Machine-learning estimates, not calculations

diamond-cubic Ge, complex of sulfur at a germanium site and a potassium atom at an interstitial site by ML-predicted HSE06 (remark: shallow levels aren't counted) → +1/0 thermodynamic level (from VBM) 0.74 eV